Surrogate-model predictions

{"compound": "tetragonal Ta₃B₂(100)/rhombohedral SrNiF₆(112̄0) interface", "method": "ML-r2SCAN+rVV10", "remark": "this method failed a lab check: work of separation", "work of interfacial separation [J m⁻²]": 4.67}
{"compound": "R-3m RbHoSe2(10-11) on I4/m Ga2Te5(101)", "method": "ML-r2SCAN+rVV10", "work of interfacial separation [J m⁻²]": 0.39}
{"compound": "Pm-3n Nb3Au(110) on Cc Cu2SiS3(010)", "method": "ML-r2SCAN+rVV10", "remark": "this method failed a lab check: work of separation", "work of interfacial separation [J m⁻²]": 2.92}
{"compound": "cubic ScB₁₂(110)/cubic TiIr₃(110) interface", "method": "ML-r2SCAN+rVV10", "work of interfacial separation [J m⁻²]": 4.92}